Machine-learning estimates, not calculations

formula  theory  remark  work of separation [J/m²]
ZrGeO4(112) (I4_1/a) with a CuI(10-10) (P6_3mc) overlayer  estimated r2SCAN+rVV10  -  0.4
InAs(110) (F-43m) with a Bi3Se4(0001) (R-3m) overlayer  estimated r2SCAN+rVV10  this method failed a lab check: work of separation  0.2
CuSe2(001) (Pnnm) with a ZrTe5(021) (Cmcm) overlayer  estimated r2SCAN+rVV10  -  0.3
NbN(100) (Fm-3m) with a LaCuO3(10-14) (R-3c) overlayer  estimated r2SCAN+rVV10  -  4.7